| crystal | space group | method | below-gap reflectance |
|---|---|---|---|
| rhombohedral SrAl<sub>2</sub>P<sub>2</sub>O<sub>7</sub> | R32, no. 155 | ML-HSE06 | 0.0526 |
| monoclinic bismuth cobaltite (BiCoO<sub>3</sub>) | Pm, no. 6 | ML-HSE06 | 0.180 |
| monoclinic Ca<sub>4</sub>SbPO | C2/c, no. 15 | ML-HSE06 | 0.200 |
| monoclinic Fe(PF<sub>3</sub>)<sub>2</sub>(PF<sub>6</sub>)<sub>2</sub> | P2<sub>1</sub>/c, no. 14 | ML-r2SCAN+U+rVV10 and HSE06 | 0.0273 |
| orthorhombic Sr<sub>3</sub>In<sub>4</sub>Ga<sub>6</sub>Hg<sub>2</sub>Te<sub>10</sub>Se<sub>10</sub> | Cccm, no. 66 | ML-r2SCAN and r2SCAN+rVV10 | 0.217 |
| monoclinic AgSc<sub>2</sub>O<sub>3</sub>F | P2<sub>1</sub>/m, no. 11 | ML-HSE06 | 0.103 |
| monoclinic ScInO<sub>3</sub> | C2/c, no. 15 | ML-HSE06 | 0.111 |
| monoclinic Sr<sub>3</sub>Zn<sub>2</sub>Fe<sub>10</sub>O<sub>20</sub> | Cm, no. 8 | ML-HSE06 | 0.130 |
| GeO | P4/nmm | ML-HSE06 | 0.228 |
| BeSiN2 | I-42d | ML-HSE06 | 0.120 |
| La2(HPO3)3·H2O | C2/c | ML-r²SCAN | 0.0636 |
| orthorhombic Ba<sub>2</sub>YGaTe<sub>5</sub> | Cmc2<sub>1</sub>, no. 36 | ML-HSE06 | 0.210 |
| orthorhombic Sc<sub>2</sub>GeSe<sub>4</sub> | Pnma, no. 62 | ML-r²SCAN | 0.271 |
| triclinic Li<sub>2</sub>Cu<sub>3</sub>Ge<sub>4</sub>O<sub>12</sub> | P-1, no. 2 | ML-r2SCAN and HSE06 | 0.080 |
| hexagonal Mn<sub>3</sub>Al<sub>2</sub>Sb<sub>4</sub>O<sub>13</sub> | P6<sub>3</sub>, no. 173 | ML-PBEsol+U | 0.127 |
| tetragonal BaLaCuO<sub>2</sub>(BO<sub>3</sub>) | P4bm, no. 100 | ML-HSE06 | 0.114 |
| monoclinic Sr<sub>3</sub>BaIrO<sub>6</sub> | C2/c, no. 15 | ML-HSE06 | 0.121 |
| tetragonal ScZn<sub>2</sub>PN<sub>4</sub> | I-42m, no. 121 | ML-HSE06 | 0.154 |
| Ra2Be3Cu3O8 | R3m | ML-r²SCAN | 0.124 |
| tetragonal LaLu<sub>7</sub>O<sub>12</sub> | I-42d, no. 122 | ML-HSE06 | 0.100 |
| monoclinic Sr<sub>7</sub>CaCd<sub>4</sub>S<sub>12</sub> | Cc, no. 9 | ML-r2SCAN and r2SCAN+rVV10 | 0.140 |
| BaLi2Zn3Ge25S7 | Pnma | ML-r²SCAN | 0.312 |
| SmBi2O4Cl | P4/mmm | ML-HSE06 | 0.142 |
| orthorhombic Na<sub>3</sub>FeN<sub>2</sub> | Ibam, no. 72 | ML-HSE06 | 0.138 |
| tetragonal Cs<sub>2</sub>Sr<sub>3</sub>GeF<sub>12</sub> | I-42m, no. 121 | ML-HSE06 | 0.0329 |
| orthorhombic lanthanum vanadate (LaVO<sub>4</sub>) | Cmcm, no. 63 | ML-HSE06 | 0.090 |
| orthorhombic Cs<sub>2</sub>KCoCl<sub>6</sub> | Immm, no. 71 | ML-r2SCAN+U and HSE06 | 0.071 |
| Sr2ZnRhO6 | P21/c | ML-HSE06 | 0.221 |
| rhombohedral CoS<sub>2</sub>H | R-3m, no. 166 | ML-HSE06 | 0.228 |
| cubic La<sub>3</sub>BiO<sub>6</sub> | Ia-3, no. 206 | ML-r2SCAN and PBEsol+U | 0.141 |
| triclinic RbNb<sub>7</sub>V<sub>4</sub>FeSe<sub>2</sub>O<sub>10</sub> | P-1, no. 2 | ML-HSE06 | 0.281 |
| triclinic Zn<sub>2</sub>MnTaO<sub>6</sub> | P1, no. 1 | ML-r2SCAN+U and HSE06 | 0.141 |